Machine-learning estimates, not calculations

compound	functional	work of separation W_sep [J/m2]
film of BN (100) [F-43m] on AgInSe2 (110) [I-42d]	surrogate r2SCAN+rVV10	1